Within ML-r²SCAN, Au₅MgSr₃ (space group P6₃/mcm) is found to have a predicted band gap of 0.00 eV.
La₂PdPt₁₆Sc₂ (space group Amm2) was studied in ML-r²SCAN, where its bulk modulus equals 193 GPa.
Within ML-r²SCAN, BrLuO₄W (space group P-1) (T/K = 300) is found to have a κL (isotopically pure) of 1.62 W/(m K).
Within ML-HSE, SiAsTeS glass (atomic ratio Si:As:Te:S = 6:34:46:14) (remark: a learned potential made the glass) is found to have a predicted band gap Eg excluding band-tail states of 1.60 eV.
Within ML-HSE, the (11-20) surface of GaSb (space group P63mc) (from the bulk band edges) is found to have an E_vac − E_VBM of 4.66 eV.
Within ML-r²SCAN, from the Fermi surface, Hf2Ta5GeN4 (space group Cmmm) is found to have a mean plasma energy ħω_p of 4.08 eV.
Within ML-r²SCAN+rVV10 with HSE06 band edges, the cubic BaS(100)/cubic K₂Se(110) heterojunction, fit 4 is found to have a band offset VBM(BaS) − VBM(K₂Se) of -0.32 eV.
Y₂₃.₄Si₉.₁Nb₄O₆₃.₄ glass was studied in ML-r²SCAN+rVV10 (remark: a learned potential made the glass), where its mass density ρm equals 4.62 g cm⁻³.